| formula | symmetry | theory | result |
|---|---|---|---|
| ZnCrGa4Pd18 | P-31m | ML-r2SCAN meta-GGA | plasma frequency 3.08 eV |
| HfAuNb | No. 36 | ML-r2SCAN meta-GGA | plasma frequency 3.96 eV |
| NaHgIn₃Sb₄ | No. 215 | ML-r2SCAN+rVV10 | plasma frequency 0.70 eV |
| Mg₂RhPd₂Zn₅ | No. 127 | ML-r2SCAN meta-GGA | plasma frequency 4.87 eV |
| LaRh3Pd2 | P6/mmm | ML-r2SCAN meta-GGA | plasma frequency 4.73 eV |
| La₃Ru₂Ga₄ | No. 12 | ML-r2SCAN meta-GGA | plasma frequency 2.58 eV |
| TmRh₆Si₄ | No. 187 | ML-r2SCAN meta-GGA | plasma frequency 3.15 eV |
| Zr₈Sc₁₆Zn₃In₆ | No. 24 | ML-r2SCAN meta-GGA | plasma frequency 1.63 eV |
| Sc8CN3 | R-3m | ML-r2SCAN+rVV10 | plasma frequency 2.81 eV |
| PdTaCo2 | Fm-3m | ML-r2SCAN meta-GGA | plasma frequency 3.04 eV |
| Hf₇Zr₄Ta₃Mn₂N₁₈ | No. 22 | ML-r2SCAN meta-GGA | plasma frequency 3.15 eV |
| La7Se10 | Cc | ML-r2SCAN meta-GGA | unscreened plasma frequency ω_p from the r²SCAN functional 1.01 eV |
| La2RhB10 | Pbam | ML-r2SCAN meta-GGA | plasma frequency 3.01 eV |
| ordered Zr₀.₅Ti₀.₅Fe₂ | No. 164 | ML-r2SCAN meta-GGA | plasma frequency 3.23 eV |
| Pd₅PtAu₆ | No. 71 | ML-r2SCAN meta-GGA | plasma frequency 5.64 eV |
| SrIn₂Ni₃Sb₂Ir₆ | No. 7 | ML-r2SCAN meta-GGA | plasma frequency 2.55 eV |
| Ti₁₀Ga₆C | No. 162 | ML-r2SCAN meta-GGA | plasma frequency 2.07 eV |
| BeCuSeN | I222 | ML-r2SCAN, from the Fermi surface | average plasma frequency 3.16 eV |
| Ca₃Mg₄Zn₄ | No. 71 | ML-r2SCAN meta-GGA | plasma frequency 4.91 eV |
| Y2PdGa | Amm2 | ML-r2SCAN meta-GGA | plasma frequency 3.27 eV |
| Pd₂PtAl | No. 69 | ML-r2SCAN, from the Fermi surface | average plasma frequency 4.79 eV |
| ordered Ba₁.₅Sr₀.₅CaMg₃Ga₄ | No. 71 | ML-r2SCAN meta-GGA | plasma frequency 2.74 eV |
| KGdAuSe3 | Cmcm | ML-r2SCAN+rVV10 | plasma frequency 2.02 eV |
| Co₂Pd₅Pt₁₂Rh₅ | No. 82 | ML-r2SCAN meta-GGA | plasma frequency 4.08 eV |
| V₅Ge₃B | No. 193 | ML-r2SCAN meta-GGA | plasma frequency 2.29 eV |
| Sc₂CoMn₃Ge₄ | No. 115 | ML-r2SCAN meta-GGA | plasma frequency 2.29 eV |
| MgCu₂AgPd₁₂Pt₄ | No. 160 | ML-r2SCAN meta-GGA | plasma frequency 4.48 eV |
| Fe₃Co₇ | No. 12 | ML-r2SCAN meta-GGA | plasma frequency 7.19 eV |
| Ba₂Cd₄Sn₃Sb | No. 115 | ML-r2SCAN meta-GGA | plasma frequency 4.11 eV |
| Sc₃Co₆P₅ | No. 59 | ML-r2SCAN meta-GGA | plasma frequency 1.81 eV |
| Ga₄Sn₆Bi₅O₂₈ | No. 221 | ML-r2SCAN+rVV10 | plasma frequency 1.43 eV |
| Sc₈NbNiPd₆ | No. 221 | ML-r2SCAN meta-GGA | plasma frequency 4.56 eV |